LaGaO3/SrZrxSn1−xO3 (x = 0.5) heterojunction, pseudomorphic on Sr0.5Pb0.5SnO3(001) | an ML model of a dielectric-dependent hybrid + SOC (remark: this method failed a lab check) | hole barrier from the first layer into the second: 0.66 eV
SrTiO3/BaxCa1−xTiO3 (x = 0.5) heterojunction, pseudomorphic on BaSn0.5Ge0.5O3(001) | an ML model of a dielectric-dependent hybrid + SOC (remark: this method failed a lab check) | hole barrier from the first layer into the second: 0.11 eV
LaLuO3/BaTiO3 on SrHf0.75Ti0.25O3(001) | an ML model of a dielectric-dependent hybrid + SOC (remark: this method failed a lab check) | hole barrier from the first layer into the second: 0.09 eV
CaZrO3/KxNa1−xTaO3 (x = 0.5) heterojunction, pseudomorphic on YInO3(001) | an ML model of a dielectric-dependent hybrid + SOC (remark: this method failed a lab check) | hole barrier from the first layer into the second: -0.37 eV
KxAg1−xNbO3 (x = 0.5)/SrxPb1−xTiO3 (x = 0.5) heterojunction, pseudomorphic on KNbO3(001) | an ML model of a dielectric-dependent hybrid + SOC (remark: this method failed a lab check) | hole barrier from the first layer into the second: -0.60 eV
BaTiO3/LaScO3 heterojunction, pseudomorphic on PrScO3(001) | an ML model of a dielectric-dependent hybrid + SOC (remark: this method failed a lab check) | hole barrier from the first layer into the second: 0.34 eV
CaHf0.25Sn0.75O3/LaGa0.25Sc0.75O3 on PbSnO3(001) | an ML model of a dielectric-dependent hybrid + SOC (remark: this method failed a lab check) | hole barrier from the first layer into the second: -0.63 eV
LaGaxSc1−xO3 (x = 0.75)/K0.5Ag0.5Nb0.75Sb0.25O3 heterojunction, pseudomorphic on SrZrO3(001) | an ML model of a dielectric-dependent hybrid + SOC (remark: this method failed a lab check) | hole barrier from the first layer into the second: -0.21 eV
La0.5Bi0.5ScO3/NaSbO3 on CaTiO3(001) | an ML model of a dielectric-dependent hybrid + SOC (remark: this method failed a lab check) | hole barrier from the first layer into the second: 2.02 eV
KTaO3/La0.5Y0.5Sc0.75In0.25O3 on LaScO3(001) | an ML model of a dielectric-dependent hybrid + SOC (remark: this method failed a lab check) | hole barrier from the first layer into the second: 0.11 eV
KNbO3/LaAl0.25In0.75O3 on SrZr0.75Sn0.25O3(001) | an ML model of a dielectric-dependent hybrid + SOC (remark: this method failed a lab check) | hole barrier from the first layer into the second: 0.20 eV
PbSnO3/YInO3 heterojunction, pseudomorphic on PrScO3(001) | an ML model of a dielectric-dependent hybrid + SOC (remark: this method failed a lab check) | hole barrier from the first layer into the second: 0.43 eV
PbSnxTi1−xO3 (x = 0.5)/BaxSr1−xTiO3 (x = 0.5) heterojunction, pseudomorphic on AgNbO3(001) | an ML model of a dielectric-dependent hybrid + SOC (remark: this method failed a lab check) | hole barrier from the first layer into the second: 0.55 eV
β-(InxGa1−x)2O3 (x = 0.25)/β-(AlxGa1−x)2O3 (x = 0.125) heterojunction, pseudomorphic on β-Al0.5Ga1.5O3(001) | an ML model of a dielectric-dependent hybrid + SOC (remark: this method failed a lab check) | hole barrier from the first layer into the second: 0.18 eV
LaxY1−xInO3 (x = 0.5)/BaSnO3 heterojunction, pseudomorphic on SrZr0.75Sn0.25O3(001) | an ML model of a dielectric-dependent hybrid + SOC (remark: this method failed a lab check) | hole barrier from the first layer into the second: 0.59 eV
KTaxNb1−xO3 (x = 0.75)/KNbO3 heterojunction, pseudomorphic on Ba0.5Sr0.5TiO3(001) | an ML model of a dielectric-dependent hybrid + SOC (remark: this method failed a lab check) | hole barrier from the first layer into the second: -0.16 eV
LaAlxSc1−xO3 (x = 0.75)/LaAlxY1−xO3 (x = 0.5) heterojunction, pseudomorphic on LaScO3(001) | an ML model of a dielectric-dependent hybrid + SOC (remark: this method failed a lab check) | hole barrier from the first layer into the second: 0.09 eV
BaxSr1−xZrO3 (x = 0.5)/SrZrO3 heterojunction, pseudomorphic on KTa0.5Nb0.5O3(001) | an ML model of a dielectric-dependent hybrid + SOC (remark: this method failed a lab check) | hole barrier from the first layer into the second: 0.06 eV
β-Al0.5In0.25Ga1.25O3/β-Al1.25In0.25Ga0.5O3 on β-Al1.5Ga0.5O3(010) | an ML model of a dielectric-dependent hybrid + SOC (remark: this method failed a lab check) | hole barrier from the first layer into the second: 0.29 eV
KTaxSb1−xO3 (x = 0.75)/SrHfO3 heterojunction, pseudomorphic on PbHfO3(001) | an ML model of a dielectric-dependent hybrid + SOC (remark: this method failed a lab check) | hole barrier from the first layer into the second: 0.29 eV
YAl0.5Sc0.5O3/KTaO3 on SrTiO3(001) | an ML model of a dielectric-dependent hybrid + SOC (remark: this method failed a lab check) | hole barrier from the first layer into the second: 0.03 eV
β-AlGaO3/β-Al0.5In0.25Ga1.25O3 heterojunction, pseudomorphic on β-Ga2O3(010) | an ML model of a dielectric-dependent hybrid + SOC (remark: this method failed a lab check) | hole barrier from the first layer into the second: -0.10 eV
PbHfO3/SrHfxTi1−xO3 (x = 0.5) heterojunction, pseudomorphic on BaHf0.75Ti0.25O3(001) | an ML model of a dielectric-dependent hybrid + SOC (remark: this method failed a lab check) | hole barrier from the first layer into the second: 0.88 eV
YxBi1−xInO3 (x = 0.5)/KTaO3 heterojunction, pseudomorphic on NdGaO3(001) | an ML model of a dielectric-dependent hybrid + SOC (remark: this method failed a lab check) | hole barrier from the first layer into the second: 1.14 eV